Estimates for ideal, clean interfaces

We ran ML-r2SCAN+rVV10 on a Nb₂AlC(0001)/SrCaSn(100) junction (remark: this method failed a lab check: work of separation) and found that its work per unit area to separate the interface into two free surfaces is 1.64 J m⁻². We ran ML-r2SCAN+rVV10 on a Fe(100)/SrS₂(112) junction (remark: this method failed a lab check: work of separation) and found that its work per unit area to separate the interface into two free surfaces is 2.22 J m⁻². We ran ML-r2SCAN+rVV10 on Cmcm BaPd(010) on P3221 SiO2(01-11) (remark: this method failed a lab check: work of separation) and found that its work per unit area to separate the interface into two free surfaces is 1.94 J m⁻². We ran ML-r2SCAN+rVV10 on a CoSn₂(101)/SrS(100) junction (remark: this method failed a lab check: work of separation) and found that its work per unit area to separate the interface into two free surfaces is 0.46 J m⁻². We ran ML-r2SCAN+rVV10 on P63/mmc Li3P(10-10) on P-421m AgYTe2(101) and found that its work per unit area to separate the interface into two free surfaces is 0.45 J m⁻². When Re(0001) on top of B-type pentoxide-type Ta₂O₅(110) is calculated with ML-r2SCAN+rVV10 (remark: this method failed a lab check: a work of adhesion's change between two substrates), the reversible work per unit area to separate the interface into two free surfaces is 1.64 J m⁻². When F-43m SiC(110) on I-42d CuPN2(101) is calculated with ML-r2SCAN+rVV10, the work per unit area to separate the interface into two free surfaces is 3.23 J m⁻². When a Ti₅Al₂C₃(0001)/W₂C(010) junction is calculated with ML-r2SCAN+rVV10, the work per unit area to separate the interface into two free surfaces is 4.97 J m⁻². When a PaIr₃(110)/InGaO₃(112̄0) junction is calculated with ML-r2SCAN+rVV10 (remark: this method failed a lab check: work of separation), the work per unit area to separate the interface into two free surfaces is 3.01 J m⁻². When a Ti₂GaN(101̄1)/SrPd₅(0001) junction is calculated with ML-r2SCAN+rVV10, the work per unit area to separate the interface into two free surfaces is 3.9 J m⁻². When a PtCoO₂(0001)/V(110) junction is calculated with ML-r2SCAN+rVV10, the work per unit area to separate the interface into two free surfaces is 7.94 J m⁻². When a TlCl(100)/LaSeF(101̄0) junction is calculated with ML-r2SCAN+rVV10, the work per unit area to separate the interface into two free surfaces is 0.29 J m⁻².